Estimated by a model fitted to DFT

With estimated r2SCAN+rVV10, we obtain for ZrB12(110) grown on cubic GeTe(110) (remark: this method failed a lab check: work of separation) a work of separation of 1.69 J m-2.

Calculations on NiS(10-11) grown on SiO2(101) [P41212] with estimated r2SCAN+rVV10 (remark: this method failed a lab check: work of separation) yield a work of separation of 1.79 J m-2.

With estimated r2SCAN+rVV10, we obtain for P-6m2 WC(11-20) on P4/mmm MnPt(110) a work of separation of 3.79 J m-2.

With estimated r2SCAN+rVV10, we obtain for R-3 ZnPtF6(01-12) on 4H SiC(11-20) a work of separation of 2.36 J m-2.

Calculations on P63/mmc Re(10-10) on P63/mmc Ru(0001) with estimated r2SCAN+rVV10 yield a work of separation of 5.46 J m-2.

Calculations on PtF4(110) grown on SnWO4(010) with estimated r2SCAN+rVV10 yield a work of separation of 0.87 J m-2.

With estimated r2SCAN+rVV10, we obtain for Tc(0001) grown on CaZnF4(112) (remark: this method failed a lab check: work of separation) a work of separation of 1.04 J m-2.

Calculations on Zr5Te4(100) grown on AlSb(110) with estimated r2SCAN+rVV10 (remark: this method failed a lab check: work of separation) yield a work of separation of 0.44 J m-2.